Approximate values: calculated results with some random noise added.

The impurity segregation energy (interface minus bulk GaAs) for substitutional Sc on the Ga or In site at the In0.5Ga0.5P/GaAs(001) heterointerface (1.56×10¹⁴ per cm²), according to approximate r2SCAN meta-GGA, is about -0.30 eV.
With exchange and correlation described by approximate r2SCAN meta-GGA, the impurity segregation energy (interface minus bulk Si0.5Ge0.5) for substitutional Sn on Ge or Si sites at the Si0.5Ge0.5/Si(001) interface (0.84×10¹⁴ per cm²) (remark: the alloy is an ordered stand-in) is -0.02 eV.
Approximate r2SCAN meta-GGA upper bound on the migration barrier in the (1 0 0) plane for migration of the Sb interstitial in Ga2O3 (No. 12, β-phase, triply positive): 1.5 eV.
Note on Si on Hf's site next to Ta on Hf's site in monoclinic HfO2 (P21/c): pair binding energy (positive if bound) for neutral pair from neutral constituents with approximate HSE06 hybrid DFT is 0.30 eV.
The short answer is that the approximate r2SCAN meta-GGA E_mig for 3D diffusion for N migration by the vacancy mechanism in C (Fd-3m, diamond-cubic, on C's site, paired with a vacancy of C, charge -1, unpaired electrons: 2) (remark: If the spin changes on the way, to 0 unpaired electrons, the barrier in r2SCAN could be as low as 5.76 eV; If the spin changes on the way, to 0 unpaired electrons, the barrier in HSE06 could be as low as 6.05 eV, or lower if opposite spins part) is 7.24 eV.
Approximate r2SCAN+rVV10 with HSE06 band edges band offset CBM(PbI2) − CBM(BiOI) for PbI2 on BiOI: about 0.4 eV.
The short answer is that the approximate r2SCAN meta-GGA grain boundary segregation free energy for boron in hexagonal close-packed cobalt at 500 K is about -0.84 eV.
For a system consisting of migration of the Zr interstitial in Si (net charge 0, unpaired electrons: 2) (remark: At the lowest form or the saddle a carrier is only weakly bound, and spreads over much of the supercell), the approximate HSE06 hybrid DFT E_mig for 3D diffusion is 2.29 eV.
